Predictions of a model fitted to DFT for real and hypothetical materials (not calculations)

Formula & Symmetry & Case & Theory & Electron work function [eV] \\
\hline
rhombohedral TiV$_{2}$Tc$_{2}$ intermetallic & R$\bar{3}$m, #166 & (10$\bar{1}$4) surface & ML-r²SCAN & 3.86 \\